{"formula": "rubidium hexachloroplatinate (Rb2PtCl6)", "sg": "Fm-3m, no. 225", "case": "Sr incorporated on the Rb sublattice (Sr_Rb)", "xc": "ML-r2SCAN+rVV10 with HSE06 band edges", "remark": "further charges may be stable", "(0/+) charge transition level above the VBM [eV]": 2.15}
{"formula": "Ba2TeS", "sg": "R-3m, no. 166", "case": "Te vacancy (V_Te)", "xc": "ML-HSE06", "remark": "further charges may be stable", "(0/+) charge transition level above the VBM [eV]": 2.38}
{"formula": "hafnium molybdate (HfMo2O8)", "sg": "C2/c, no. 15", "case": "Cl incorporated on the O sublattice (Cl_O)", "xc": "ML-HSE06", "remark": "further charges may be stable", "(0/+) charge transition level above the VBM [eV]": 3.09}
{"formula": "rubidium tetracyanoplatinate (Rb2Pt(CN)4)", "sg": "Imma, no. 74", "case": "H interstitial (H_i)", "xc": "ML-r2SCAN with HSE06 band edges", "remark": "further charges may be stable", "(0/+) charge transition level above the VBM [eV]": 2.33}
{"formula": "BiCuVO5", "sg": "P2_1/c, no. 14", "case": "Bi vacancy (Vac_Bi)", "xc": "ML-r2SCAN with HSE06 band edges", "remark": "further charges may be stable", "(0/+) charge transition level above the VBM [eV]": 0.87}
{"formula": "Na2Cu2ZrS4", "sg": "C2/m, no. 12", "case": "antisite Cu on the Zr sublattice (Cu_Zr)", "xc": "ML-HSE06", "remark": "further charges may be stable", "(0/+) charge transition level above the VBM [eV]": 0.01}
{"formula": "BiIrSe3", "sg": "Pnma, no. 62", "case": "O incorporated on the Bi sublattice (O_Bi)", "xc": "ML-DD-RSH-CAM", "remark": "further charges may be stable", "(0/+) charge transition level above the VBM [eV]": 0.14}
{"formula": "MgSnSbP", "sg": "I212121", "case": "Si on P's site", "xc": "ML-HSE06", "remark": "further charges may be stable", "(0/+) charge transition level above the VBM [eV]": 0.05}
{"formula": "MgIn2SiN4", "sg": "P42/nnm", "case": "Pt on Mg's site", "xc": "ML-HSE06", "remark": "further charges may be stable", "(0/+) charge transition level above the VBM [eV]": 1.23}
{"formula": "HfTiO4", "sg": "I41/amd", "case": "O vacancy", "xc": "ML-DD-RSH-CAM", "remark": "further charges may be stable", "(0/+) charge transition level above the VBM [eV]": 4.86}
{"formula": "In2SnO5", "sg": "Cmcm, no. 63", "case": "Al incorporated on the Sn sublattice (Al_Sn)", "xc": "ML-r2SCAN with HSE06 band edges", "remark": "further charges may be stable", "(0/+) charge transition level above the VBM [eV]": 1.09}
{"formula": "Cu3PS4", "sg": "Pmn21", "case": "Mg on Cu's site", "xc": "ML-HSE06", "remark": "further charges may be stable", "(0/+) charge transition level above the VBM [eV]": 2.03}
{"formula": "SiSeS", "sg": "P21/c", "case": "As on Se's site", "xc": "ML-r2SCAN+rVV10 with HSE06 band edges", "remark": "further charges may be stable", "(0/+) charge transition level above the VBM [eV]": 0.77}
{"formula": "Sr3NiPtO6", "sg": "R-3c, no. 167", "case": "O vacancy (V_O)", "xc": "ML-DD-RSH-CAM", "remark": "further charges may be stable", "(0/+) charge transition level above the VBM [eV]": 2.10}
{"formula": "BaGaSiH", "sg": "P3m1, no. 156", "case": "H vacancy (V_H)", "xc": "ML-HSE06", "remark": "further charges may be stable", "(0/+) charge transition level above the VBM [eV]": 0.67}
{"formula": "Sr4SnTe5", "sg": "R-3m, no. 166", "case": "antisite Sn on the Sr sublattice (Sn_Sr)", "xc": "ML-r2SCAN+rVV10 with HSE06 band edges", "remark": "further charges may be stable", "(0/+) charge transition level above the VBM [eV]": 0.17}
{"formula": "LuMgScHfO6", "sg": "P2_1, no. 4", "case": "antisite Sc on the Hf sublattice (Sc_Hf)", "xc": "ML-HSE06", "remark": "further charges may be stable", "(0/+) charge transition level above the VBM [eV]": 0.60}
{"formula": "Mg4ZnS5", "sg": "R3m", "case": "S on Zn's site", "xc": "ML-DD-RSH-CAM", "remark": "further charges may be stable", "(0/+) charge transition level above the VBM [eV]": 1.40}
{"formula": "ZnAl2SiN4", "sg": "Cm", "case": "Zn on Si's site", "xc": "ML-r2SCAN with HSE06 band edges", "remark": "further charges may be stable", "(0/+) charge transition level above the VBM [eV]": 0.60}
{"formula": "magnesium sulfide (MgS)", "sg": "Fm-3m, no. 225", "case": "P incorporated on the S sublattice (P_S)", "xc": "ML-r2SCAN with HSE06 band edges", "remark": "further charges may be stable", "(0/+) charge transition level above the VBM [eV]": 0.85}
{"formula": "Ca2Ac3VSi6N14", "sg": "P2/m, no. 10", "case": "O incorporated on the N sublattice (O_N)", "xc": "ML-HSE06", "remark": "further charges may be stable", "(0/+) charge transition level above the VBM [eV]": 2.05}
{"formula": "BeCN2", "sg": "I-42d, no. 122", "case": "N self-interstitial (N_i)", "xc": "ML-r2SCAN with HSE06 band edges", "remark": "further charges may be stable", "(0/+) charge transition level above the VBM [eV]": 1.70}
{"formula": "BBr3", "sg": "R-3c", "case": "interstitial Br", "xc": "ML-r2SCAN with HSE06 band edges", "remark": "further charges may be stable", "(0/+) charge transition level above the VBM [eV]": 1.37}
{"formula": "RbTmS2", "sg": "R-3m", "case": "Cl on S's site", "xc": "ML-r2SCAN+rVV10 with HSE06 band edges", "remark": "further charges may be stable; 4f levels left out", "(0/+) charge transition level above the VBM [eV]": 3.19}